monoclinic MgTi2O10P2 (P21/c), C(O) / ML-r2SCAN with HSE06 band edges (remark: further charges may be stable) / (0/-1) acceptor level above the valence band: 3.38 eV
rhombohedral Al2Ti5N3 (R-3m), interchange of one Al atom and one Ti atom, charge: 0 / ML-DFT (r2SCAN) / formation energy of a close antisite pair: 2.53 eV
interface of In0.6875Al0.25Ga0.0625As with Al0.1875Ga0.8125As0.6875Sb0.3125 on InP(001) / ML-HSE06+SOC (remark: this method failed a lab check) / conduction band step from In0.6875Al0.25Ga0.0625As to Al0.1875Ga0.8125As0.6875Sb0.3125: 0.32 eV
interface of GaAs1−xPx (x = 0.8125) with InP on GaAs(001) / ML-HSE06+SOC (remark: this method failed a lab check) / conduction band step from GaAs0.1875P0.8125 to InP: -0.27 eV
glassy Ta0.44Hf0.39La0.17O2.135 / ML-r2SCAN with HSE06's shift (remark: a learned potential made the glass; this method failed a lab check) / predicted optical band gap E_g from the Tauc plot: 4.94 eV
rhombohedral LiSi2C2 (R-3m) / ML-DFT (r2SCAN) / clamped-ion permittivity ε_∞ computed with the r2SCAN functional: 6.74
glassy Ba0.83Hf0.17O1.17 / ML-r2SCAN+rVV10 (remark: a learned potential made the glass) / volumetric mass density: 5.98 g/cm³
cubic AlAgCr6 (Fm-3m) / ML-DFT (r2SCAN) / shear modulus μ: 76 GPa
Be in Ni at 450 K / ML-DFT (r2SCAN) / GB segregation free energy: -0.39 eV
monoclinic AlCa3N3 (P21/c), Ti(Al) / ML-r2SCAN with HSE06 band edges (remark: further charges may be stable) / (0/-1) acceptor level above the valence band: 3.53 eV
glassy As22Ge12O45Si21 / ML-hybrid DFT (HSE06) (remark: a learned potential made the glass) / predicted band gap E_g excluding band-tail states: 3.26 eV
glassy Si0.75Al0.18Ta0.07O1.945 / ML-hybrid DFT (HSE06) (remark: a learned potential made the glass) / predicted E_gap (incl. tail states): 5.42 eV
Al2O3/Nb3Hf interface / ML-DFT (r2SCAN) (remark: a learned potential made the glass) / unrelaxed W_sep: 3.20 J/m^2
Ni, Ti as a dilute alloying solute / ML-DFT (r2SCAN) / impurity solution energy relative to its pure element: -1.45 eV
La2Nb3O8S2 (Pnnm), O vacancy / ML-DD-RSH-CAM (remark: further charges may be stable) / (0/-1) acceptor level above the valence band: 1.58 eV
Na2MgTe2 (Ibam) / ML-r2SCAN+rVV10 / m_e*: 0.227 m_e
Pnma NdRhO3(100) on Pnma MoO3(100) / ML-r2SCAN+rVV10 (remark: this method failed a lab check) / ideal work of separation: 1.01 J/m^2
interface of GaSb with GaAs1−xSbx (x = 0.9375) on AlSb(001) / ML-HSE06+SOC (remark: this method failed a lab check) / conduction band step from GaSb to GaAs0.0625Sb0.9375: -0.10 eV
triclinic C10H11BrHf3O3Re (P-1) / ML-r2SCAN+rVV10 / m_e*: 9.7 m_e
triclinic Mg2Ba6PH13 (P1) / ML-r2SCAN+rVV10 / shear modulus μ: 21.6 GPa
hexagonal AgSrAs (P63/mmc), v(Sr) / ML-r2SCAN with HSE06 band edges (remark: further charges may be stable) / (0/-1) acceptor level above the valence band: 0.00 eV
single-layer SnSe2/Td-WTe2 / ML-r2SCAN+rVV10 / unrelaxed work of adhesion: 0.25 J/m^2
orthorhombic W8V6Se4O51 (Pnma), migration of the oxygen vacancy, ion charge: 2, path: the easiest / ML-r2SCAN on a learned potential's paths / E_m: 1.04 eV
monoclinic Zr3Hf10YN13 (C2/m) / ML-DFT (r2SCAN) / E_form: -1.89 eV/atom
Mg8RhBi2 (C2/m) / ML-DFT (r2SCAN) / plasma energy: 3.66 eV
rhombohedral RhPd3Ir3Al7(10-14) (R3) / ML-DFT (r2SCAN) / surface energy γ: 1.89 J/m^2
glassy Si0.51Ti0.49O2 / ML-DFT (r2SCAN) (remark: a learned potential made the glass) / formation energy: -2.94 eV/atom
hexagonal Mg(10-10)/orthorhombic GdAlO3(110) contact / ML-r2SCAN+rVV10 with HSE06 band edges (remark: this method failed a lab check; 4f levels left out) / Schottky barrier Φ_n: 2.21 eV
orthorhombic YGe3(001) on top of cubic TbNiSb(110) / ML-r2SCAN+rVV10 (remark: this method failed a lab check) / ideal work of separation: 1.82 J/m^2
glassy In0.66Zn0.21Al0.13O1.395 / ML-r2SCAN+rVV10 (remark: a learned potential made the glass) / formation energy: -1.92 eV/atom
orthorhombic MoLaB4 (Pbam) / ML-DFT (r2SCAN) / hole effective mass: 0.54 m_e
amorphous Al27Se73 / ML-r2SCAN with HSE06's shift (remark: a learned potential made the glass; this method failed a lab check) / predicted optical band gap E_g from the Tauc plot: 1.79 eV